Estimated by a model fitted to DFT

bixbyite In2O3 in Ia-3, Fe on In's site next to Na on In's site
functional: estimated DFT-HSE06
remark: shallow levels aren't counted
donor level (+/0) above Ev: 0.48 eV